Estimated by a model fitted to DFT

Sr4P2O(001)/ThO2(111) by ML-r2SCAN+rVV10 -> work of separation 0.66 J/m²
MoN(10-10)/La2Si2O7(001) by ML-r2SCAN+rVV10 (remark: this method failed a lab check: work of separation) -> work of separation 1.58 J/m²
AgMg(110)/WO2(111) interface by ML-r2SCAN+rVV10 (remark: this method has passed no lab check, and failed one on pairs that react) -> work of separation 1.49 J/m²
Pnnm OsP2(101) on Fm-3m AgBr(100) by ML-r2SCAN+rVV10 -> work of separation 0.97 J/m²
Fm-3m Co2MnSi(111) on Pbcn Mo2C(010) by ML-r2SCAN+rVV10 -> work of separation 4.79 J/m²
CuPd(110)/YOF(0001) interface by ML-r2SCAN+rVV10 (remark: this method failed a lab check: a work of adhesion's change between two substrates) -> work of separation 0.54 J/m²
BaMoO3(100)/BP(100) by ML-r2SCAN+rVV10 (remark: this method failed a lab check: work of separation) -> work of separation 2.88 J/m²
Sn(101)/HfIr3(111) by ML-r2SCAN+rVV10 -> work of separation 3.12 J/m²
YMg(100)/HgF2(110) by ML-r2SCAN+rVV10 (remark: this method failed a lab check: work of separation) -> work of separation 7.03 J/m²
CoSi2(110)/TiAl(110) by ML-r2SCAN+rVV10 -> work of separation 3.48 J/m²
tetragonal MoO2(101)/NaMgF3(001) by ML-r2SCAN+rVV10 (remark: this method failed a lab check: work of separation) -> work of separation 1.18 J/m²
PtSi(100)/FePd(101) by ML-r2SCAN+rVV10 -> work of separation 3.24 J/m²
R-3m SrSn2As2(0001) on P21/m HfSe3(001) by ML-r2SCAN+rVV10 (remark: this method failed a lab check: work of separation) -> work of separation 0.38 J/m²
MoC(10-10)/cubic PbTiO3(100) by ML-r2SCAN+rVV10 (remark: this method failed a lab check: work of separation) -> work of separation 1.38 J/m²
Nb2C(100)/Sc5Ge3(0001) by ML-r2SCAN+rVV10 -> work of separation 3.22 J/m²
I4/m Nb4N5(001) on Fm-3m TaN(100) by ML-r2SCAN+rVV10 -> work of separation 2.6 J/m²